crystal, symmetry, method, remark, result
YGa2 contact on 4H-SiC(0001), -, ML-r2SCAN with HSE06 band edges, this method failed a lab check, n-type barrier height 1.29 eV
triclinic LaCdO2(O2), "P-1, #2", ML-r2SCAN+U, -, hole mass 3.3 m_0